Crystal & Space group & Case & Theory & Valence band maximum below the vacuum level [eV] \\
\hline
CaSc2O4 & Pnma & (001) surface, from the bulk band edges & ML-r2SCAN & 6.1 \\
Sr₁₁PbV₂₄O₇₂ & Pm & (100) facet, from the bulk band edges & ML-r2SCAN & 7.3 \\
OsC₃O₃Cl₂ & P3₁ & (101̄1) facet, from the bulk band edges & ML-HSE06 & 8.0 \\
Rb₂TeO₄ & P2₁/c & (101) facet, from the bulk band edges & ML-HSE06 & 6.6 \\
Sb₂Ni₂S₅ & Cmc2₁ & (110) facet, from the bulk band edges & ML-r2SCAN & 5.3 \\
Be₄SiC₃ & R3̄m & (0001) facet, from the bulk band edges & ML-r2SCAN & 3.7 \\
NbVO5 & P4/n & (101) surface, from the bulk band edges & ML-r2SCAN & 8.8 \\
H₃₇C₂₁N₉ & P1̄ & (010) facet, from the bulk band edges & ML-r2SCAN & 4.8 \\
MgAl₂Sb₂Te & Imm2 & (110) facet, from the bulk band edges & ML-HSE06 & 5.4 \\
BeSnAs2 & I-42d & (102) surface, from the bulk band edges & ML-HSE06 & 5.2 \\
BaB4O7 & Pmn21 & (110) surface, from the bulk band edges & ML-HSE06 & 7.4 \\
pyrite-type MgO₂ & - & (100) facet, from the bulk band edges & ML-HSE06 & 7.1 \\
TlMoAtSBr & P4bm & (100) facet, from the bulk band edges & ML-r2SCAN+rVV10 & 5.3 \\
Zn₂Ta₂O₇ & P1̄ & (100) facet, from the bulk band edges & ML-HSE06 & 7.9 \\
CrV₅F₂₄ & P2 & (110) facet, from the bulk band edges & ML-HSE06 & 9.9 \\
RbLi₃Te₂ & C2/m & (001) facet, from the bulk band edges & ML-HSE06 & 3.2 \\
CaPdCe₂O₆ & Cmmm & (001) facet, from the bulk band edges & ML-HSE06 & 5.6 \\
BaSc₂Te₄ & Cmcm & (100) facet, from the bulk band edges & ML-HSE06 & 4.9 \\
CsGdFeO₃ & P2₁/m & (001) facet, from the bulk band edges & ML-r2SCAN+U & 2.0 \\
Rb3Ga6SbS12 & P1 & (-111) surface, from the bulk band edges & ML-r2SCAN+rVV10 & 5.9 \\
Lu₂Sn₄O₇ & P2₁ & (301̄) facet, from the bulk band edges & ML-r2SCAN & 5.0 \\
AcLaWO₆ & P3m1 & (112̄0) facet, from the bulk band edges & ML-r2SCAN & 6.4 \\
KBaP3O9·3H2O & P-1 & (01-1) surface, from the bulk band edges & ML-HSE06 & 8.2 \\
LiGa₃As₂Se₂ & P4̄m2 & (114) facet, from the bulk band edges & ML-HSE06 & 5.6 \\
Zn₂V₂O₇ & P1̄ & (011) facet, from the bulk band edges & ML-HSE06 & 8.5 \\
Ba3BeO4 & R-3c & (11-20) surface, from the bulk band edges & ML-HSE06 & 3.6 \\
K₁₄Na₈H₃F₄₆ & F222 & (031) facet, from the bulk band edges & ML-r2SCAN & 7.6 \\
SnGe2S4 & P21212 & (001) surface, from the bulk band edges & ML-r2SCAN & 5.5 \\
MgSnAs₂ & I4̄2d & (001) facet, from the bulk band edges & ML-r2SCAN+rVV10 & 5.4 \\
AgZrF₅ & Immm & (013) facet, from the bulk band edges & ML-HSE06 & 8.2 \\
PdNiFe₄O₈ & C2/m & (100) facet, from the bulk band edges & ML-HSE06 & 6.4 \\
AgInS2 & Cm & (001) surface, from the bulk band edges & ML-r2SCAN & 5.3 \\